Compound	Symmetry	Case	Method	Four phonon percent of heat carrying phonons scattering
TmMgO3	P63cm	at T = 300 K	ML-r2SCAN+U	3.41
AgMg2InTe4	I-42m	at 300 K	ML-r2SCAN+rVV10	27.4
Al4RaSb2O12	I4/m	at T = 300 K	ML-r²SCAN	3.80
AlY9Se5S8N4	C2/m	at T = 300 K	ML-r2SCAN+rVV10	10.0
TaOI3	C2/m	at T = 300 K	ML-r2SCAN+rVV10	15.3
RuAlAsO6	P42nm	at T = 300 K	ML-r2SCAN+U	2.04
AuScO3	P42/ncm	at T = 300 K	ML-r²SCAN	6.1
TmOBr	P4/nmm	at T = 300 K	ML-r2SCAN+rVV10	11.7
Gd2O2S	P1	at T = 300 K	ML-r²SCAN	3.52
Zn2CoBi2F11	Amm2	at 300 K	ML-r2SCAN+U	16.9
La2CF2	P-3m1	at T = 300 K	ML-r²SCAN	7.0
Ni2FeTl3I9	I41/acd	at T = 300 K	ML-r2SCAN+U+rVV10	18.2
BiScSe3	R3m	at T = 300 K	ML-r2SCAN+rVV10	6.3
NiCu4Si2Se7	P1	at T = 300 K	ML-r²SCAN	11.6
AgCd2GaTe4	I-42m	at 300 K	ML-r²SCAN	27.4
Ag6TaVS8	P-4m2	at 300 K	ML-r2SCAN+rVV10	42.1